Machine-learning estimates, not calculations

According to ML-estimated r2SCAN+rVV10, I4/mcm Nb5Ge3(110) on Pm-3m FeNi3(100) has a W_sep of 4.84 J/m^2. At the ML-estimated r2SCAN+rVV10 level, a film of Ni₃P (101) on Ni₃C (01-12) shows a W_sep of 3.98 J/m^2. According to ML-estimated r2SCAN+rVV10, Im-3m W(100) on Pmn21 Cu3AsS4(110) (remark: this method failed a lab check: work of separation) has a W_sep of 3.38 J/m^2. According to ML-estimated r2SCAN+rVV10, a film of TmMg (100) on Tm₂O₂S (0001) (remark: this method failed a lab check: work of separation) has a W_sep of 2.27 J/m^2.